Surrogate-model predictions

Formula, Method, Work of separation [J/m²]
film of TbAs(100) on CuAu(110), ML-estimated r2SCAN+rVV10, 1.74